Machine-learning estimates, not calculations

According to surrogate r²SCAN+rVV10, the cubic PdCu3 (110)/orthorhombic YFeO3 (100) interface (remark: this method failed a lab check: work of separation) has a work of separation of 2 J/m².
According to surrogate r²SCAN+rVV10, the tetragonal AgGaSe2 (110)/tetragonal BaTiO3 (110) interface has a work of separation of 0.97 J/m².
According to surrogate r²SCAN+rVV10, the antifluorite Ir2P (100)/tetragonal BaTe3 (001) interface (remark: this method failed a lab check: work of separation) has a work of separation of 2.74 J/m².
At the surrogate r²SCAN+rVV10 level, the cubic CdSe (110)/orthorhombic LaCrO3 (001) interface shows a work of separation of 0.86 J/m².